{"formula": "F-43m ZnSe(110) on P312 SrGeTeO6(11-22)", "xc": "ML-r2SCAN+rVV10 with HSE06 band edges", "valence band discontinuity ΔEv (positive if higher in ZnSe) [eV]": 2.95}
{"formula": "LaTe2", "sg": "C2/m, monoclinic", "case": "(201)-oriented surface", "xc": "ML-r2SCAN", "E_vac − E_VBM [eV]": 5.12}
{"formula": "HfW2/InAlAs2 (110) metal-semiconductor junction", "xc": "ML-r2SCAN", "interfacial energy [J/m2]": 0.77}
{"formula": "Ba2SrTeO6", "sg": "R-3", "case": "Li on Sr's site", "xc": "ML-HSE06", "remark": "further charges may be stable", "(−1/0) thermodynamic transition level above the valence band edge [eV]": 0.67}
{"formula": "Ti5Te4 on InP(001)", "xc": "ML-r2SCAN", "interfacial energy [J/m2]": 0.11}
{"formula": "cubic NbRh3 (110)/tetragonal AuI (001)", "xc": "ML-r2SCAN+rVV10 with HSE06 band edges", "remark": "this method failed a lab check", "barrier height ΦBn [eV]": 1.58}
{"formula": "CsInSe2", "sg": "C2/c, monoclinic", "case": "point defect Mg_In", "xc": "an ML model of the study of a defect (r2SCAN, against HSE06's band edges, with one trapped carrier's self-interaction removed)", "remark": "further charges may be stable", "energy of formation of the defect with the Fermi energy at the gap centre, in the growth limit that favours it [eV]": 0.21}
{"formula": "a-B11Ca78W11", "xc": "ML-r2SCAN", "remark": "a learned potential made the glass", "formation energy E_f [eV/atom]": 0.13}
{"formula": "Cu2SiO4", "sg": "I-42d", "case": "Mg on Cu's site, in the growth that favours it most", "xc": "ML-r2SCAN with HSE06 band edges", "remark": "further charges may be stable", "E_form (EF at midgap) [eV]": 1.24}
{"formula": "Ag (110)/1L GeSe contact", "xc": "ML-r2SCAN+rVV10 with HSE06 band edges", "remark": "this method failed a lab check", "barrier height ΦBn [eV]": 0.74}
{"formula": "Ir (111) on scheelite-type SrMoO4 (001)", "xc": "ML-r2SCAN+rVV10 with HSE06 band edges", "barrier height ΦBn [eV]": 1.37}
{"formula": "LiMg2ReO6", "sg": "Fm-3m, cubic", "xc": "ML-r2SCAN", "estimated band gap [eV]": 2.06}
{"formula": "Ba3AlN3", "sg": "P21/c", "xc": "ML-HSE06", "estimated band gap [eV]": 2.24}
{"formula": "CsMgBi2", "sg": "P-31m, trigonal", "case": "(0001)-oriented surface", "xc": "ML-r2SCAN+rVV10", "workfunction [eV]": 1.72}
{"formula": "Cr (100)/1L BiOCl contact", "xc": "ML-r2SCAN+rVV10", "unrelaxed work of adhesion [J/m2]": 1.91}
{"formula": "NaCoTaO4", "sg": "C2/m, monoclinic", "case": "point defect v_Ta×, Ta-rich chemical potentials", "xc": "ML-r2SCAN+U", "formation enthalpy [eV]": 12.65}
{"formula": "Pd26MgBi9", "sg": "P63/mcm", "xc": "ML-r2SCAN+rVV10, quasi-harmonic to first order", "direction-averaged linear expansion coefficient αL(300 K) computed with the r2SCAN functional [×10⁻⁶ K⁻¹]": 14.1}
{"formula": "YW2MoO8", "sg": "P2/c", "xc": "ML-r2SCAN+U", "CBM effective mass [m₀]": 4.4}
{"formula": "CoGa3 on AlGaSb2(001)", "xc": "ML-r2SCAN", "interfacial energy [J/m2]": 0.79}
{"formula": "Ca6DyCu3Si11Pt3", "sg": "Pmmm", "xc": "ML-r2SCAN", "enthalpy of formation [eV/atom]": -0.72}
{"formula": "Nb2AlCr2B4Ir", "sg": "Cmmm, orthorhombic", "xc": "ML-r2SCAN", "enthalpy of formation [eV/atom]": -0.62}
{"formula": "NaLiB2N2H10", "sg": "P-1", "xc": "ML-HSE06", "estimated band gap [eV]": 5.74}
{"formula": "Ag3Sn2As3P6", "sg": "I-43m, cubic", "case": "(110)-oriented surface", "xc": "ML-r2SCAN", "E_vac − E_VBM [eV]": 5.07}
{"formula": "MoRh3/Cd2SeTe (110) metal-semiconductor junction", "xc": "ML-r2SCAN with HSE06 band edges", "remark": "this method failed a lab check", "barrier height ΦBn [eV]": -0.19}